Estimated by a model fitted to DFT

{"formula": "trigonal SrMg2As2(10-11) on orthorhombic GeS(100)", "xc": "ML-predicted r²SCAN+rVV10", "work of separation (WoS) [J/m2]": 0.52}
{"formula": "CuPd(110)/WB(110) interface", "xc": "ML-predicted r²SCAN+rVV10", "remark": "this method has passed no lab check, and failed one on pairs that react", "interfacial cleavage energy [J/m2]": 3.53}